Surrogate-model predictions

Diffusion of interstitial vanadium in 4H-silicon carbide (P6_3mc) (q=0) was studied in ML-HSE06 hybrid DFT, where its migration barrier equals 2.72 eV.

Within ML-predicted HSE06 hybrid DFT, diffusion of interstitial cobalt in aluminum nitride (AlN) (q=+3) is found to have a migration barrier of 2.89 eV.

Within ML-r2SCAN meta-GGA, V_Ru-mediated Al_Ru diffusion in ruthenium (Ru) is found to have a migration barrier of 2.12 eV.

Within estimated r2SCAN meta-GGA, Se migration by the vacancy mechanism in SiO2 (P3221) (α-quartz, on O's site, paired with a vacancy of O, charge 0) is found to have a migration barrier of 4.98 eV.

Diffusion of interstitial titanium in diamond-cubic carbon (Fd-3m) (q=+1) was studied in surrogate HSE06 hybrid DFT, where its migration barrier equals 2.09 eV.

Within ML-predicted r2SCAN meta-GGA, diffusion of interstitial beryllium in zinc-blende boron nitride (F-43m) (q=0) is found to have a migration barrier of 1.62 eV.

Diffusion of interstitial iron in orthorhombic yttrium fluoride (Pnma) (q=+2) was studied in estimated r2SCAN meta-GGA, where its migration barrier equals 1.52 eV.

Diffusion of interstitial vanadium in zinc-blende boron arsenide (F-43m) (q=+3) was studied in ML-HSE06 hybrid DFT, where its migration barrier equals 2.38 eV.